Rough figures, taken from calculations and perturbed at random.

Result for substitutional P on Si site 1 (1 Ti and 4 Si neighbors) in layer 2 of the a-Ti$_{0.50}$Si$_{0.50}$/Si interface (sample 7), approximate r²SCAN (VASP, relaxed, k points: 4) level, E$_{seg}$ (bulk → site): about -0.31 eV.
Entry for P in a void on the film side of the a-Ti$_{0.50}$(Si,Ge)0.50/Si$_{0.5}$Ge$_{0.5}$ interface (sample 17, site 3, coordinated by 2 Ti, 2 Ge and 2 Si): approximate r²SCAN (VASP, unrelaxed, k points: 2) E$_{seg}$ (bulk → site) = 0.0 eV.
Approximate HSE06 (VASP, unrelaxed) predicts the E$_{seg}$ (bulk → site) for substitutional Sb on Si site 3 (4 Co and 2 Si neighbors) in layer 1 of the a-Co$_{0.50}$Si$_{0.50}$/Si interface (sample 2) to be about -1.34 eV.
At the approximate HSE06+SOC level, the E$_{seg}$ (bulk → site) for B_Si at the a-Ti$_{0.50}$Si$_{0.50}$/Si contact (plane 3, site 3, 4 Si neighbours, sample 7) is -0.63 eV.
Estimated E$_{seg}$ (bulk → site) for C in a void of the film (site 3, with 1 Ti and 4 Ge as neighbours) at a contact of amorphous Ti0.50(Si,Ge)0.50 on Si0.5Ge0.5, sample 16 (approximate HSE06+SOC): about 0.3 eV.
The E$_{seg}$ (bulk → site) obtained with approximate r²SCAN (VASP, relaxed) for an amorphous Ti$_{0.50}$(Si,Ge)0.50 contact to Si$_{0.5}$Ge$_{0.5}$ with Ge replaced by Se in the film (site 10 of wide sample 3, neighbors: 6 Ti, 1 Ge) is -2.58 eV.
Note that the approximate r²SCAN (VASP, relaxed) E$_{seg}$ (bulk → site) for the Se-on-Si substitution with 8 Ti and 1 Si neighbours in the film of the a-Ti$_{0.50}$Si$_{0.50}$-on-Si contact (site 8, sample 7) is about -1.86 eV.
What does approximate HSE06+SOC give for the E$_{seg}$ (bulk → site) of antimony incorporated in the film on the Si site surrounded by 2 Ti and 2 Si atoms (site 1) in wide sample 9 of silicon contacted with amorphous Ti$_{0.50}$Si$_{0.50}$? -1.54 eV.
When P for Si in the film (site 12, with 4 Ti and 4 Si as neighbours) at a contact of amorphous Ti0.33Si0.67 on Si, sample 1 is treated with approximate r²SCAN (VASP, relaxed, k points: 4), the E$_{seg}$ (bulk → site) is -0.8 eV.
Modelling the P impurity occupying Si site 3 in atomic plane 1 of an amorphous Ti$_{0.62}$(Si,Ge)0.38 contact to Si$_{0.5}$Ge$_{0.5}$ (sample 1, neighbouring atoms: 2 Ti, 1 Ge and 2 Si) with approximate r²SCAN (VASP, relaxed, cells: 2), one finds that the E$_{seg}$ (bulk → site) is about -1.45 eV.
Approximate r²SCAN (VASP, unrelaxed) | Sb_Ge at the a-Ti$_{0.50}$Ge$_{0.50}$/Ge contact (plane 3, site 1, 4 Ge neighbours, sample 2) | E$_{seg}$ (bulk → site) | about -0.37 eV
Our approximate HSE06 (VASP, unrelaxed) estimate of the E$_{seg}$ (bulk → site) for substitutional Al on Si site 3 (4 Ti and 2 Si neighbors) in layer 1 of the a-Ti$_{0.50}$Si$_{0.50}$/Si interface (sample 6) is about -1.0 eV.
Density functional theory with approximate r²SCAN (Ansatz, on VASP's structure, k points: 4, spin orbit: False) puts the E$_{seg}$ (bulk → site) for a substitutional indium impurity at the a-Ti$_{0.33}$(Si,Ge)0.67-on-Si$_{0.5}$Ge$_{0.5}$ contact (sample 4, atomic plane 2, Si site 1, first shell of 1 Ge and 3 Si) at -0.9 eV.
Modelling Sn in a void of the film (site 1, with 1 Ti and 8 Si as neighbours) at a contact of amorphous Ti0.50Si0.50 on Si, sample 1 with approximate HSE06+SOC, one finds that the E$_{seg}$ (bulk → site) is about -0.15 eV.
For substitutional C on Si site 1 of plane 3, with 4 Si nearest neighbors, in wide sample 10 of an amorphous Ti$_{0.50}$Si$_{0.50}$ contact to Si, the E$_{seg}$ (bulk → site) expected from approximate r²SCAN (VASP, relaxed) is -0.1 eV.
Q: What is the approximate r²SCAN (VASP, relaxed, force limit: 0.01) E$_{seg}$ (bulk → site) for As_Si at the a-Ti$_{0.33}$Si$_{0.67}$/Si contact (plane 3, site 1, 4 Si neighbours, sample 1)? A: about -0.93 eV.
